A fitted model's guesses for materials that may not exist (not first-principles results)

Task: estimate the ML-r2SCAN+rVV10 result for monolayer WSSe (S side down) supported on NiTe2.
Answer: ideal work of separation (unrelaxed) 0.29 J/m^2

Task: estimate the ML-HSE06 result for the (10-10) surface of Ca5In2Se2S6 in P-3m1 (from the bulk band edges).
Answer: VBM depth below vacuum 5.26 eV

Task: estimate the ML model of the study of a defect (r2SCAN, against HSE06's band edges) result for interstitial H in CaCdTi2O6 in Pm (remark: further charges may be stable).
Answer: defect formation enthalpy at mid-gap EF under the growth conditions most favourable to the defect 0.17 eV

Task: estimate the ML-r2SCAN result for amorphous Fe72Co13P15 (at.%) (remark: a learned potential made the glass).
Answer: ΔEf -0.07 eV/atom

Task: estimate the ML-HSE06 on a learned potential's paths result for migration of the Hg interstitial in coloradoite (HgTe) (ion charge: 2, path: the easiest).
Answer: activation barrier for hopping 0.40 eV

Q: What does ML-r2SCAN+rVV10 give for monolayer Bi2Se3 supported on NiSi2(110)?
A: The ideal work of separation (unrelaxed) is 0.42 J/m^2.

Task: estimate the ML-r2SCAN+rVV10 result for C20F12CoN8Cd in #2.
Answer: effective mass of holes 16.2 m₀

Q: What does ML-HSE06 give for a F substitutional on Se in Nb2Pd3Se8 in #55 (remark: further charges may be stable)?
A: The (-1/0) charge transition level above the VBM is 1.06 eV.

Q: What does ML-r2SCAN give for amorphous Ge59Al26V15 oxide (remark: a learned potential made the glass)?
A: The formation energy E_f is -2.44 eV/atom.

Q: What does ML-HSE06 give for Sr3HfNb4O15 in P4bm?
A: The estimated energy band gap is 3.69 eV.

Task: estimate the ML-r2SCAN result for Ta4RuC2 in Cmcm.
Answer: G 130 GPa

Q: What does ML-r2SCAN give for Sc8Au5 in #166?
A: The electrical resistivity at 300 K is 135 μΩ-cm.